Estimates, from a fitted model

ML-estimated volume per atom [Å³]:
Li3C4O3F2: 10.3
Fe4C13N4O12: 16.0
K₃Gd₃Ga₂C₆S₂₁: 23
RbAg₂BO₃: 16.1
AsIr₄: 14.6
Cs3Nb5O14: 16.3
K2Re3Se5N2O2 [P21/c]: 23
AgH₃Si₃O₂F: 14.3
CeNbC₂: 14.2
HgH4Ce4(OBr)2: 18.5
B2GeO8Tm2: 10.3
KSn₂Cl₅: 28
CoGe4N2Cl2F4: 18.3
BrCu₂H₃O₃: 11.4
YGe3N5: 12.7
Li₆Te₆Se₂O₂₅: 12.4
Sr3La4Cu3O12: 14.0
TlCu₂Ta₂Cl₀.₅₆O₆.₄₄: 14.3
Cs3WClO4 [P4/nmm]: 25
NaYbP₄O₁₂: 12.9
BH₂I₂NClF₃: 18.7
KDyV₄: 21
Ba₀.₈₅Sr₀.₁₅Li₂SiO₄: 12.2
K₂SeS₄: 27